Q: What does ML-r2SCAN+rVV10 give for ML PdSe2 on a ZrSiS electrode?
A: The unrelaxed interfacial cleavage energy is 0.28 J/m^2.

Q: What does ML-r2SCAN+rVV10 give for ML HfS2 on a RuAl(110) electrode?
A: The unrelaxed interfacial cleavage energy is 1.61 J/m^2.

Q: What does ML-r2SCAN+rVV10 give for ML WSi2N4 on a Cu(100) electrode?
A: The unrelaxed interfacial cleavage energy is 0.48 J/m^2.

Task: estimate the ML-r2SCAN+rVV10 result for ML PdSe2 on a TiSe2 electrode.
Answer: unrelaxed interfacial cleavage energy 0.28 J/m^2

Q: What does ML-r2SCAN+rVV10 give for monolayer BiOI on PdBi2?
A: The unrelaxed interfacial cleavage energy is 0.29 J/m^2.

Q: What does ML-r2SCAN+rVV10 give for ML arsenene on a Hf(10-10) electrode?
A: The unrelaxed interfacial cleavage energy is 5.26 J/m^2.

Q: What does ML-r2SCAN+rVV10 give for ML MoSSe (S side down) on an Al(111) electrode?
A: The unrelaxed interfacial cleavage energy is 0.47 J/m^2.

Q: What does ML-r2SCAN+rVV10 give for ML ZrNCl on a graphite electrode?
A: The unrelaxed interfacial cleavage energy is 0.29 J/m^2.

Task: estimate the ML-r2SCAN+rVV10 result for ML BiOI on an AuAl2(111) electrode.
Answer: unrelaxed interfacial cleavage energy 0.34 J/m^2

Task: estimate the ML-r2SCAN+rVV10 result for ML SnSe on an IrO2(110) electrode.
Answer: unrelaxed interfacial cleavage energy 2.49 J/m^2

Q: What does ML-r2SCAN+rVV10 give for ML BiOCl on an AuIn2(111) electrode?
A: The unrelaxed interfacial cleavage energy is 0.27 J/m^2.

Task: estimate the ML-r2SCAN+rVV10 result for monolayer MoSi2N4 on Al(110).
Answer: unrelaxed interfacial cleavage energy 0.28 J/m^2

Q: What does ML-r2SCAN+rVV10 give for ML GeSe on a TiTe2 electrode?
A: The unrelaxed interfacial cleavage energy is 0.33 J/m^2.

Q: What does ML-r2SCAN+rVV10 give for monolayer SnSe2 on Ti(10-11)?
A: The unrelaxed interfacial cleavage energy is 7.44 J/m^2.

Task: estimate the ML-r2SCAN+rVV10 result for monolayer HfS2 on Tl(10-10).
Answer: unrelaxed interfacial cleavage energy 0.50 J/m^2

Task: estimate the ML-r2SCAN+rVV10 result for ML arsenene on a CoSi2(110) electrode.
Answer: unrelaxed interfacial cleavage energy 1.34 J/m^2